These calculated values have been blurred a little, so none is exact.

Question: For P on Si's site next to Ti on Si's site in β-Si3N4 (P63/m), what is the metastable (-1/-2) CTL above the VBM in approximate DFT-HSE06? Answer: 4.54 eV.
In approximate DFT-r2SCAN, the metastable (+6/+5) CTL above the VBM associated with a C atom occupying an O lattice site (CO) in m-ZrO<sub>2</sub> (remark: C_O(+6) may not be converged) is 2.0 eV.
The short answer is that the approximate DFT-HSE06 metastable (+1/0) CTL above the VBM for a Ta–H defect pair (Ta<sub>Hf</sub>–H<sub>i</sub>) in o-HfO<sub>2</sub> (Pca2<sub>1</sub>, #29) is about 3.1 eV.
The approximate DFT-r2SCAN prediction for the metastable (-1/-2) CTL above the VBM of Sr on La's site next to interstitial H in hexagonal La2O3 (P-3m1) is about 1.1 eV.
Entry for a F–vacancy defect pair (FO–VTi) in anatase (TiO<sub>2</sub>): approximate DFT-HSE06 metastable (-1/-2) CTL above the VBM = about 2.6 eV.
The predicted metastable (0/-1) CTL above the VBM for O on N's site next to interstitial H in Si2N2O (Cmc21), using approximate DFT-HSE06, is 6.52 eV.
This section concerns a Cl–H defect pair (Cl<sub>S</sub>–H<sub>i</sub>) in molybdenite (MoS<sub>2</sub>) (P6<sub>3</sub>/mmc, #194), whose metastable (+2/+1) CTL above the VBM in approximate DFT-HSE06 is about 0.52 eV.
